Estimates for ideal, clean interfaces

RuAl(110)/ZrSiO4(100) by ML-r²SCAN+rVV10 (remark: this method failed a lab check: a work of adhesion's change between two substrates) → work of separation 1.1 J/m²
Hf2Si(001) [I4/mcm]/RuO2(100) [P42/mnm] by ML-r²SCAN+rVV10 → work of separation 5.6 J/m²
Zr(0001) [P63/mmc]/Li(111) [Im-3m] by ML-r²SCAN+rVV10 → work of separation 1.8 J/m²
Fm-3m HfO2(110) on Fd-3m MgRh2O4(110) by ML-r²SCAN+rVV10 → work of separation 2.4 J/m²
TaN(11-20) [P-6m2]/Nb3Si2(100) [P4/mbm] by ML-r²SCAN+rVV10 → work of separation 3.7 J/m²
Ta3Al2C(100) [P4132]/HfO2(100) [Pca21] by ML-r²SCAN+rVV10 (remark: this method failed a lab check: work of separation) → work of separation 2.2 J/m²
ScPO4(110) [I41/amd]/Ta2O5(100) [C2/c] by ML-r²SCAN+rVV10 → work of separation 1.7 J/m²
Pm-3m PrCd(111) on Pnma GdGaO3(110) by ML-r²SCAN+rVV10 (remark: this method failed a lab check: work of separation) → work of separation 1.9 J/m²
ZrMo2(110) [Fd-3m]/TiAl3(112) [I4/mmm] by ML-r²SCAN+rVV10 → work of separation 3.7 J/m²
LaCd(111) [Pm-3m]/BeO(0001)B [P63mc] by ML-r²SCAN+rVV10 (remark: this method failed a lab check: work of separation) → work of separation 1.9 J/m²
YB6(110) [Pm-3m]/ScRh3(100) [Pm-3m] by ML-r²SCAN+rVV10 → work of separation 4.7 J/m²
Ba2Nb5O9(001) [P4/mmm]/SrS2(001) [I4/mcm] by ML-r²SCAN+rVV10 (remark: this method failed a lab check: work of separation) → work of separation 2 J/m²
HfMo2(100) [Fd-3m]/Hf3Te2(001) [I4/mmm] by ML-r²SCAN+rVV10 → work of separation 2 J/m²
I4/mmm TiAl3(101) on Im-3m Mo(111) by ML-r²SCAN+rVV10 → work of separation 4.4 J/m²
R-3m KNdTe2(0001) on P42/mnm MgF2(101) by ML-r²SCAN+rVV10 → work of separation 0.3 J/m²
Pm-3m BaMoO3(100) on Fm-3m ThO2(110) by ML-r²SCAN+rVV10 (remark: this method failed a lab check: work of separation) → work of separation 1.7 J/m²